Surrogate-model predictions

| compound | space group | case | theory | result |
|---|---|---|---|---|
| 2H-AlN | - | (Nb_Al–Si_Al) defect complex | surrogate HSE06 | association energy for Nb_Al^{0} + Si_Al^{+} → (Nb_Al–Si_Al)^{+} (positive if bound) 0.19 eV |
| 4H-SiC | - | (F_C–S_C) defect complex | surrogate HSE06 | association energy for F_C^{0} + S_C^{0} → (F_C–S_C)^{0} (positive if bound) 1.71 eV |
| diamond-cubic Ge | Fd-3m | (F_i–Ge_i) defect complex | ML-predicted HSE06 | association energy for Fermi energy at the valence band edge (positive if bound) 0.83 eV |
| alpha-Al2O3 | R-3c | (Cd_Al–Mg_Al) defect complex | surrogate HSE06 | association energy for neutral pair from neutral constituents (positive if bound) 0.47 eV |
| 2H-WS2 | P63/mmc | (Re_W–V_W) defect complex | estimated HSE06 | association energy for Re_W^{+} + V_W^{-} → (Re_W–V_W)^{0} (positive if bound) 0.64 eV |
| beta-Ga2O3 | C2/m | interstitial Ga next to interstitial Na | ML-HSE06 | association energy for neutral pair from neutral constituents (positive if bound) -0.08 eV |
| beta-Si3N4 | - | (Si_N–Be_i) defect complex | surrogate HSE06 | association energy for Si_N^{-} + Be_i^{2-} → (Si_N–Be_i)^{3-} (positive if bound) 0.68 eV |
| cubic Y2O3 | Ia-3 | (B_Y–Be_Y) defect complex | ML-HSE06 | association energy for B_Y^{2-} + Be_Y^{-} → (B_Y–Be_Y)^{3-} (positive if bound) 0.21 eV |
| α-SnO | P4/nmm | (C_Sn–F_O) defect complex | ML-predicted HSE06 | association energy for neutral pair from neutral constituents (positive if bound) 0.56 eV |
| wurtzite GaN | P63mc | (F_N–Ga_i) defect complex | ML-predicted HSE06 | association energy for F_N^{2+} + Ga_i^{+} → (F_N–Ga_i)^{3+} (positive if bound) 0.29 eV |
| monoclinic HfO2 | P21/c | vacancy of Hf next to interstitial vanadium (V, which isn't a vacancy) | ML-predicted HSE06 | association energy for V_Hf^{4-} + vanadium_i^{2+} → (V_Hf–vanadium_i)^{2-} (positive if bound) 4.34 eV |
| CuAu-I ordered InGaAs2 | P-4m2 | Cl on As's site next to Nb on In's site, an ordered alloy | ML-estimated HSE06 | association energy for Cl_As^{2+} + Nb_In^{0} → (Cl_As–Nb_In)^{2+} (positive if bound) 0.47 eV |
| zinc-blende Si0.5Ge0.5 | - | (Nb_Ge–O_i) defect complex, chemically ordered alloy | surrogate HSE06 | association energy for Nb_Ge^{+} + O_i^{0} → (Nb_Ge–O_i)^{+} (positive if bound) 0.61 eV |
| zinc-blende BN | - | (Fe_i–Li_i) defect complex | ML-predicted HSE06 | association energy for neutral pair from neutral constituents (positive if bound) 2.01 eV |
| cubic GaSb | - | (Br_Sb–Zn_Ga) defect complex | surrogate HSE06 | association energy for Fermi energy at mid-gap (positive if bound) 0.76 eV |
| alpha-quartz SiO2 | P3221 | (As_Si–Lu_Si) defect complex | surrogate HSE06 | association energy for As_Si^{-} + Lu_Si^{-} → (As_Si–Lu_Si)^{2-} (positive if bound) -0.34 eV |
| 2H-MoS2 | P63/mmc | Si on Mo's site next to interstitial Mn | estimated HSE06 | association energy for Si_Mo^{-} + Mn_i^{2+} → (Si_Mo–Mn_i)^{+} (positive if bound) 1.77 eV |
| ZrSiO4 | I41/amd | C on Zr's site next to a vacancy of Si | ML-estimated HSE06 | association energy for C_Zr^{0} + V_Si^{-} → (C_Zr–V_Si)^{-} (positive if bound) 1.54 eV |
| hexagonal La2O3 | - | (As_La–S_O) defect complex | ML-estimated HSE06 | association energy for As_La^{0} + S_O^{0} → (As_La–S_O)^{0} (positive if bound) 1.39 eV |
| c-Si | - | (Se_Si–Li_i) defect complex | estimated HSE06 | association energy for Se_Si^{0} + Li_i^{+} + e⁻ → (Se_Si–Li_i)^{0} (positive if bound) 0.54 eV |
| alpha-quartz GeO2 | - | (Cd_Ge–La_Ge) defect complex | ML-predicted HSE06 | association energy for Cd_Ge^{0} + La_Ge^{-} → (Cd_Ge–La_Ge)^{-} (positive if bound) 1.35 eV |
| C | Fd-3m | (Bi_C–Te_C) defect complex | estimated HSE06 | association energy for neutral pair from neutral constituents (positive if bound) 1.73 eV |
| zinc-blende AlAs | F-43m | Mo on Al's site next to Ta on Al's site | ML-HSE06 | association energy for Mo_Al^{-} + Ta_Al^{0} → (Mo_Al–Ta_Al)^{-} (positive if bound) 0.45 eV |
| zinc-blende InP | F-43m | interstitial F next to interstitial Li | estimated HSE06 | association energy for F_i^{+} + Li_i^{+} → (F_i–Li_i)^{2+} (positive if bound) -0.05 eV |
| ordered Hf0.5Zr0.5O2 | Pc | (C_Hf–H_i) defect complex, chemically ordered alloy | ML-HSE06 | association energy for C_Hf^{4-} + H_i^{-} → (C_Hf–H_i)^{5-} (positive if bound) 1.38 eV |
| m-ZrO2 | - | (Sc_Zr–Se_O) defect complex | estimated HSE06 | association energy for Fermi level at the host's own trapped hole's level (positive if bound) 0.97 eV |
| rutile (TiO2) | - | (Mg_Ti–Be_i) defect complex | ML-estimated HSE06 | association energy for Mg_Ti^{2-} + Be_i^{2+} → (Mg_Ti–Be_i)^{0} (positive if bound) 0.37 eV |
| ZnO (zinc(II) oxide) | - | B on the Zn site neighboring F on the O site | surrogate HSE06 | association energy for B_Zn^{+} + F_O^{+} → (B_Zn–F_O)^{2+} (positive if bound) -0.25 eV |
| zinc-blende CdTe | F-43m | (I_Te–V_Te) defect complex | estimated HSE06 | association energy for Fermi energy at the valence band edge (positive if bound) -0.44 eV |
| ZB GaAs | - | (Al_Ga–P_As) defect complex | ML-predicted HSE06 | association energy for Al_Ga^{0} + P_As^{0} → (Al_Ga–P_As)^{0} (positive if bound) 0.04 eV |
| rock-salt MgO | - | (Ag_Mg–Sr_Mg) defect complex | ML-predicted HSE06 | association energy for Ag_Mg^{-} + Sr_Mg^{0} → (Ag_Mg–Sr_Mg)^{-} (positive if bound) 0.13 eV |
| HfSiO4 | I41/amd | In on Si's site next to Re on Hf's site | ML-predicted HSE06 | association energy for In_Si^{-} + Re_Hf^{0} → (In_Si–Re_Hf)^{-} (positive if bound) 0.36 eV |